Surrogate-model predictions for possibly hypothetical materials (not simulated directly):

crystal  symmetry  case  method  E_vac − E_VBM [eV]
K2BaCdBi2(110) surface  Pmc21  from the bulk band edges  ML-r2SCAN  2.6